Surrogate-model predictions

Formula & Method & Remark & Work of separation [J/m2] \\
\hline
cubic YPd$_3$(110) on an orthorhombic Sr$_2$SnS$_4$(010) substrate & surrogate r²SCAN+rVV10 & this method failed a lab check: work of separation & 1.28 \\
CrSi2-type TaGe$_2$(10$\bar{1}$1) on a hexagonal WN(0001) substrate & surrogate r²SCAN+rVV10 & - & 4.45 \\
hexagonal MoP(0001) on a bcc Cs(100) substrate & surrogate r²SCAN+rVV10 & - & 1.49 \\
Cmcm TaB(111) on Cmc21 Y3GaO6(110) & surrogate r²SCAN+rVV10 & this method failed a lab check: work of separation & 1.75 \\